Machine-learning estimates, not calculations

Crystal & Symmetry & Case & Method & Remark & Result \\
\hline
cubic BN & F$\bar{4}$3m & complex of Li replacing B and Na replacing B ($\mathrm{Li_{B}}$–$\mathrm{Na_{B}}$) & ML-predicted hybrid DFT (HSE06) & - & binding energy (energy released on pairing) for ($\mathrm{Li_{B}}$-$\mathrm{Na_{B}}$)$^{1-}$ formed from $\mathrm{Li_{B}}^{1-}$ + $\mathrm{Na_{B}}^{0}$ 2.01 eV \\
monoclinic ordered Hf$_{0.5}$Zr$_{0.5}$O$_{2}$ & Pc & complex of B replacing Hf and Si replacing Zr ($\mathrm{B_{Hf}}$–$\mathrm{Si_{Zr}}$), ordered mixed crystal & ML-estimated hybrid DFT (HSE06) & shallow levels aren't counted & (4−/3−) charge transition level above the VBM 5.47 eV \\
anatase (TiO$_{2}$) & - & complex of Sb replacing Ti and Zn replacing Ti ($\mathrm{Sb_{Ti}}$–$\mathrm{Zn_{Ti}}$) & ML-predicted hybrid DFT (HSE06) & - & binding energy (energy released on pairing) for ($\mathrm{Sb_{Ti}}$-$\mathrm{Zn_{Ti}}$)$^{1-}$ formed from $\mathrm{Sb_{Ti}}^{1+}$ + $\mathrm{Zn_{Ti}}^{2-}$ 0.28 eV \\
CuAu-I ordered InGaAs2 & P-4m2 & vacancy of In next to interstitial Cu, an ordered alloy & surrogate hybrid DFT (HSE06) & shallow levels aren't counted & (1−/0) charge transition level above the VBM 0.12 eV \\
diamond-cubic Ge & Fd$\bar{3}$m & W–vacancy pair moving on the Ge sublattice, 3+ charge state & ML-predicted DFT (r2SCAN) & - & migration barrier 1.75 eV \\
fcc Pt & Fm$\bar{3}$m & Cd–vacancy pair moving on the Pt sublattice & estimated DFT (r2SCAN) & - & migration barrier 1.53 eV \\
zinc-blende GaSb & - & complex of Si replacing Ga and Ti replacing Ga ($\mathrm{Si_{Ga}}$–$\mathrm{Ti_{Ga}}$) & estimated hybrid DFT (HSE06) & - & binding energy (energy released on pairing) for ($\mathrm{Si_{Ga}}$-$\mathrm{Ti_{Ga}}$)$^{2+}$ formed from $\mathrm{Si_{Ga}}^{1+}$ + $\mathrm{Ti_{Ga}}^{1+}$ -0.21 eV \\
m-ZrO$_{2}$ & - & complex of In replacing Zr and Cr at an interstitial site ($\mathrm{In_{Zr}}$–$\mathrm{Cr_{i}}$) & estimated hybrid DFT (HSE06) & shallow levels aren't counted & (1−/0) charge transition level above the VBM 4.19 eV \\
monoclinic ZnGaInO$_{4}$ & P2/m & complex of As replacing O and Ca replacing In ($\mathrm{As_{O}}$–$\mathrm{Ca_{In}}$), ordered mixed crystal & ML-predicted hybrid DFT (HSE06) & shallow levels aren't counted & (4+/5+) charge transition level above the VBM 0.25 eV \\
alpha-Al$_{2}$O$_{3}$ & R$\bar{3}$c & complex of Fe replacing Al and a vacant O site ($\mathrm{Fe_{Al}}$–$\mathrm{Va_{O}}$) & estimated hybrid DFT (HSE06) & - & binding energy (energy released on pairing) for E$_{F}$ = E$_{v}$ + E$_{g}$/2 1.69 eV \\
zinc-blende ZnS & - & complex of La replacing Zn and H at an interstitial site ($\mathrm{La_{Zn}}$–$\mathrm{H_{i}}$) & estimated hybrid DFT (HSE06) & - & binding energy (energy released on pairing) for ($\mathrm{La_{Zn}}$-$\mathrm{H_{i}}$)$^{0}$ formed from $\mathrm{La_{Zn}}^{1+}$ + $\mathrm{H_{i}}^{1-}$ 0.88 eV \\
wurtzite GaN & P63mc & Lu on Ga's site next to Mg on Ga's site & ML-predicted hybrid DFT (HSE06) & shallow levels aren't counted & (1−/0) charge transition level above the VBM 0.2 eV \\
3C-SiC & - & complex of As replacing Si and Na at an interstitial site ($\mathrm{As_{Si}}$–$\mathrm{Na_{i}}$) & ML-estimated hybrid DFT (HSE06) & - & binding energy (energy released on pairing) for n-type limit, E$_{F}$ = E$_{c}$ -0.21 eV \\
hexagonal La$_{2}$O$_{3}$ & P$\bar{3}$m1 & complex of Mg replacing La and Sr replacing La ($\mathrm{Mg_{La}}$–$\mathrm{Sr_{La}}$) & ML-predicted hybrid DFT (HSE06) & - & binding energy (energy released on pairing) for E$_{F}$ = E$_{v}$ + E$_{g}$/2 0.03 eV \\
ferroelectric orthorhombic HfO$_{2}$ & - & complex of W replacing Hf and H at an interstitial site ($\mathrm{W_{Hf}}$–$\mathrm{H_{i}}$) & surrogate hybrid DFT (HSE06) & - & binding energy (energy released on pairing) for neutral pair from neutral constituents 1.81 eV \\
tetragonal HfSiO$_{4}$ & I4$_{1}$/amd & complex of Ag replacing Hf and Mg replacing Hf ($\mathrm{Ag_{Hf}}$–$\mathrm{Mg_{Hf}}$) & estimated hybrid DFT (HSE06) & shallow levels aren't counted & (0/1+) charge transition level above the VBM 0.25 eV \\
diamond cubic Si & - & complex of Cr at an interstitial site and Cu at an interstitial site ($\mathrm{Cr_{i}}$–$\mathrm{Cu_{i}}$) & ML-hybrid DFT (HSE06) & - & binding energy (energy released on pairing) for ($\mathrm{Cr_{i}}$-$\mathrm{Cu_{i}}$)$^{0}$ formed from $\mathrm{Cr_{i}}^{0}$ + $\mathrm{Cu_{i}}^{0}$ 0.66 eV \\
zinc-blende InP & F-43m & Na on In's site next to Se on P's site & surrogate hybrid DFT (HSE06) & shallow levels aren't counted & (1−/0) charge transition level above the VBM 0.12 eV \\
B3 AlAs & - & complex of Be replacing Al and Cl at an interstitial site ($\mathrm{Be_{Al}}$–$\mathrm{Cl_{i}}$) & ML-hybrid DFT (HSE06) & shallow levels aren't counted & (2−/0) charge transition level above the VBM 1.73 eV \\
rhombohedral AlLaO$_{3}$ & - & complex of Fe replacing Al and Re replacing La ($\mathrm{Fe_{Al}}$–$\mathrm{Re_{La}}$) & ML-predicted hybrid DFT (HSE06) & shallow levels aren't counted & (3+/4+) charge transition level above the VBM 1.11 eV \\
alpha-quartz SiO2 & P3221 & Te on O's site next to interstitial F & ML-estimated hybrid DFT (HSE06) & - & binding energy (energy released on pairing) for neutral pair from neutral constituents 2.44 eV \\
wurtzite ZnO & P63mc & N on O's site next to Y on Zn's site & estimated hybrid DFT (HSE06) & - & binding energy (energy released on pairing) for neutral pair from neutral constituents 1.81 eV \\
Si3N4 & P63/m & Ti migration by the interstitial mechanism, β-phase, charge +1 & ML-hybrid DFT (HSE06) & - & migration barrier 0.71 eV \\
Si2N2O & Cmc21 & Li on Si's site next to Sb on Si's site & ML-estimated hybrid DFT (HSE06) & - & binding energy (energy released on pairing) for neutral pair from neutral constituents 4.68 eV \\